ML-r2SCAN gives LaTa2Pt3Sb3 [P3m1] a bulk modulus of 131 GPa.

ML-r2SCAN+U gives Cs2Li6Mn5F18 [I-4m2] a bulk modulus of 58 GPa.

ML-r2SCAN+U gives Cs4Cu2HgO4 [C2/m] a bulk modulus of 21.0 GPa.

ML-r2SCAN gives Zn4Cu4Rh3Au3 [P4/mmm] a bulk modulus of 166 GPa.

ML-r2SCAN gives AlIrCuIn [C2] a bulk modulus of 158 GPa.

ML-r2SCAN gives Y3AuIn3Ge2 [C2] a bulk modulus of 77 GPa.

ML-r2SCAN+rVV10 gives CeBi7Te16F48 [P1] a bulk modulus of 25.6 GPa.

ML-r2SCAN+U gives Sr2Cu2CoO7 [I-43m] a bulk modulus of 121 GPa.

ML-r2SCAN predicts that VMnIr4H2 [R-3m] has a bulk modulus of 275 GPa.

ML-r2SCAN predicts that Ta2MnSi [P2_1/m] has a bulk modulus of 196 GPa.

ML-r2SCAN predicts that MgCoRhS4 [Imma] has a bulk modulus of 104 GPa.

ML-r2SCAN gives LaTa2NbN6 [P212121] a bulk modulus of 197 GPa.